ML-DFT-r2SCAN gives SrRhF5 (space group P212121, no. 19) (at 300 kelvin) a median phonon lifetime (heat-carrying modes) of 3.12 ps.
ML-DFT-r2SCAN predicts that CaZn3(CO3)4 (space group R-3, no. 148) (at 300 kelvin) has a median phonon lifetime (heat-carrying modes) of 3.49 ps.
ML-DFT-r2SCAN gives KH2AsSe4 (space group Fdd2, no. 43) (at 300 kelvin) a median phonon lifetime (heat-carrying modes) of 4.5 ps.
ML-r2SCAN+rVV10 predicts that Sn3Se4S2 (space group P-1, no. 2) (at 300 kelvin) has a median phonon lifetime (heat-carrying modes) of 20.7 ps.
ML-DFT-r2SCAN gives NbMnSb (space group F-43m, no. 216) (at 300 kelvin) a median phonon lifetime (heat-carrying modes) of 17.7 ps.
ML-r2SCAN+U predicts that GeCl2 (germanous chloride) (space group P1, no. 1) (at 300 kelvin) has a median phonon lifetime (heat-carrying modes) of 3.42 ps.
ML-DFT-r2SCAN gives Ba2OsO3N (space group Cmcm, no. 63) (at 300 kelvin) a median phonon lifetime (heat-carrying modes) of 11.2 ps.
ML-r2SCAN+rVV10 gives Na3ScV2O8 (space group Pnnm, no. 58) (at 300 kelvin) a median phonon lifetime (heat-carrying modes) of 1.68 ps.